Neural-network predictions for possibly hypothetical materials:

formula & space group & theory & average electron effective mass [m₀] \\
\hline
CoOsSiP$_{7}$ & Ibam, no. 72 & ML-r²SCAN & 0.67 \\